Formula, Space group, Theory, Drude plasma frequency [eV]
Au₃Nb₈TiW₃, "P6̄m2, #187", ML-r²SCAN, 3.28
Gd₃N₆TaY₂, "C2/m, #12", ML-r²SCAN, 4.21